Estimates, from a fitted model

compound | ML-estimated band gap [electronvolts]
Ba2PbAg2(SO)2 1.87
FeCd2I2Cl4 3.03
Au5CaGdO10 1.98
IrV4Se8 0.31
ZrSrGe2O7 5.26
Mg0.95Sn0.05O 6.49
NaSrN9O15 3.41
InAgZn2S4 2.28
AgGaGeTe4 0.85
LiIn0.92Ga0.08Te2 1.79
CrAg(GeS3)2 1.46
Ce1.65Nd0.35O3 [No. 164] 2.49
Ag3Ho2KS5 2.37
CsSn0.2Ge0.8 [No. 218] 1.02
In3Cu0.85Ag0.15S5 1.27
K0.3Na0.7PrSe2 2.72
LiRb2Br2Cl 6.82
Mn0.3Zn0.7Cr2O4 [No. 227] 2.81
Sn2TiS2ClO7F 2.98
V2Tm2IO9 2.97
Cs2Cu0.15Zn0.85Br4 3.12
DyH6N2Cl3 5.45
Y0.96La0.04NiO3 0.46
In1.77Ga0.23HgSe4 1.45